# Predictions of a model fitted to DFT (not calculations)

compound & method & remark & result \\
\hline
Tm in contact with GaN(000$\bar{1}$) & ML-r2SCAN & - & interfacial energy -3.40 J m-2 \\
bilayer InTeI & ML-r²SCAN+rVV10 & this method failed a lab check & W$_{sep}$ 0.197 J m-2 \\